Estimated by a model fitted to DFT

formula; space group; system; functional; remark; result
wurtzite AlN; -; Al_i defect directly beside the Be-on-Al substitution; estimated HSE06; -; complex binding energy with E_F at the conduction band's bottom 0.99 eV
monoclinic HfO2; -; Ni interstitial as a nearest neighbour of Si on the O sublattice; ML-HSE06; shallow levels aren't counted; ε(+8/+6) above the valence band maximum 1.3 eV
SiC; P63mc; In migration by the interstitial mechanism, 4H, charge +3; surrogate r2SCAN; -; migration barrier 2.22 eV
β-Ga2O3; -; Se_O-Fe_i complex; ML-HSE06; shallow levels aren't counted; position of the +2/+1 level above the VBM 2.16 eV
zinc-blende GaAs; -; substitutional O on the As site next to Li at an interstitial site; surrogate HSE06; -; binding energy in the neutral charge state 1.33 eV
ZrO2; P21/c; interstitial Cr diffusion, monoclinic, charge +2; estimated r2SCAN; -; migration barrier 2.57 eV
hexagonal La2O3; P-3m1; nearest-neighbor pair of a Sb atom occupying a La site and a N_O substitution; ML-predicted HSE06; shallow levels aren't counted; transition level for +7/+6 relative to the VBM 0.8 eV
α-Al2O3; R-3c; Ge_Al-P_O complex; estimated HSE06; -; complex binding energy, Ge_Al(-1) + P_O(-1) → Ge_Al–P_O(-2) 0.59 eV
c-Si; -; single Be interstitial and one Mn atom in an interstitial position on neighbouring sites; ML-predicted HSE06; -; binding energy associated with Be_i(+1) + Mn_i(+1) → Be_i–Mn_i(+2) 0.83 eV
wurtzite GaN; -; As_N-F_N complex; ML-HSE06; shallow levels aren't counted; +2/0 level relative to the VBM 2.37 eV
bulk hexagonal BN; -; Re replacing a B atom beside Be at a B site; estimated HSE06; shallow levels aren't counted; +1/0 ionization level above the VBM 2.87 eV